Estimates for ideal, clean interfaces

crystal & theory & remark & work of separation W$_{sep}$ [J/m2] \\
\hline
P63/mmc SrIn2P2(0001) on Fm-3m ThO2(111) & surrogate r²SCAN+rVV10 & - & 0.77 \\
SrCN$_{2}$(11-20) (R-3m)/MgGeP$_{2}$(101) (I-42d) junction & surrogate r²SCAN+rVV10 & - & 1.18 \\
Hf$_{5}$Si$_{3}$(10-11) (P6$_{3}$/mcm)/RbO(011) (Immm) junction & surrogate r²SCAN+rVV10 & this method failed a lab check: work of separation & 0.91 \\
Fd-3m Si(111) on P-3m1 SnS2(0001) & surrogate r²SCAN+rVV10 & - & 1.35 \\
Ga(010) on a CoSi$_{2}$(110) substrate & surrogate r²SCAN+rVV10 & this method has passed no lab check, and failed one on pairs that react & 2.42 \\
Na(110) on a VSi$_{2}$(0001) substrate & surrogate r²SCAN+rVV10 & this method has passed no lab check, and failed one on pairs that react & 1.07 \\
W$_{5}$Si$_{3}$(110) (I4/mcm)/CdSnP$_{2}$(110) (I-42d) junction & surrogate r²SCAN+rVV10 & this method failed a lab check: work of separation & 2.76 \\
Sr(001) on Si3N4(10−10) (α-silicon nitride structure) & surrogate r²SCAN+rVV10 & this method failed its lab check & 2.03 \\
Fm-3m Ag(100) on Pm-3m NdZn(110) & surrogate r²SCAN+rVV10 & - & 2.06 \\
Y$_{3}$Ge$_{5}$(001) (Fdd2)/Sr$_{3}$BiN(110) (Pm-3m) junction & surrogate r²SCAN+rVV10 & this method failed a lab check: work of separation & 0.91 \\
Hf$_{5}$Ge$_{3}$(10-10) (P6$_{3}$/mcm)/YScO$_{3}$(100) (Pnma) junction & surrogate r²SCAN+rVV10 & this method failed a lab check: work of separation & 2.49 \\
Cd(0001) (P6$_{3}$/mmc)/YNi$_{2}$(111) (Fd-3m) junction & surrogate r²SCAN+rVV10 & - & 2.36 \\
Fd-3m YRh2(110) on Pm-3m HoMg(110) & surrogate r²SCAN+rVV10 & - & 3.36 \\
ZrSi(111) (Cmcm)/HfSiO$_{4}$(110) (I4$_{1}$/amd) junction & surrogate r²SCAN+rVV10 & this method failed a lab check: work of separation & 0.96 \\
Al(100) (Fm-3m)/MoB$_{2}$(01-12) (R-3m) junction & surrogate r²SCAN+rVV10 & - & 3.07 \\
Pm-3n Nb3Te(100) on Fm-3m Pt(100) & surrogate r²SCAN+rVV10 & - & 5.4 \\